Machine-learning estimates, not calculations

## zincblende ZnS, substitutional lutetium on the zinc site adjacent to substitutional tin on the zinc site
ML-HSE06 results
binding energy E_b for Fermi level in the middle of the gap (positive = bound): -0.22 eV

## beta-Ga₂O₃, substitutional chlorine on the oxygen site adjacent to substitutional niobium on the gallium site
surrogate HSE06 results
remark: shallow levels aren't counted
E(+3/+2) - E_VBM: 2.39 eV

## h-BN [P6₃/mmc], substitutional sodium on the boron site adjacent to substitutional oxygen on the nitrogen site
ML-estimated HSE06 results
binding energy E_b for neutral pair from neutral constituents (positive = bound): 6.71 eV

## monoclinic HfZrO₄ [Pc], substitutional yttrium on the hafnium site adjacent to a zirconium-site vacancy, ordered alloy
ML-predicted HSE06 results
remark: shallow levels aren't counted
E(−2/−3) - E_VBM: 1.91 eV

## rhombohedral LaAlO3 [R-3c], P on Al's site next to interstitial H
ML-estimated HSE06 results
binding energy E_b for P_{Al}•• + Hᵢ• -> (P_{Al}–Hᵢ)••• (positive = bound): -0.07 eV

## 4H-SiC, substitutional scandium on the carbon site adjacent to substitutional selenium on the silicon site
estimated HSE06 results
remark: shallow levels aren't counted
E(+3/+2) - E_VBM: 0.21 eV

## sapphire (Al₂O₃), substitutional beryllium on the aluminum site adjacent to substitutional calcium on the aluminum site
surrogate HSE06 results
remark: shallow levels aren't counted
E(0/−1) - E_VBM: 1.47 eV

## C [Fd-3m], vacancy of C next to interstitial Na
ML-estimated HSE06 results
remark: shallow levels aren't counted
E(−1/−2) - E_VBM: 5.25 eV